Estimates for ideal, clean interfaces

With ML-r2SCAN+rVV10, we obtain for a film of tetragonal WSi2(001) on rhombohedral B6As(10-11) (remark: this method failed a lab check: work of separation) a work of separation per unit area of 3.1 J m⁻².
With ML-r2SCAN+rVV10, we obtain for the TiAl(101)/RuB2(210) interface (remark: this method has passed no lab check, and failed one on pairs that react) an interface separation energy of 3.9 J m⁻².